Properties predicted by machine learning:

Crystal & Symmetry & Functional & Predicted ∂E_g/∂(ln V) [eV] \\
\hline
BiInTe3 & R3m & ML-r2SCAN+rVV10 & 2.96 \\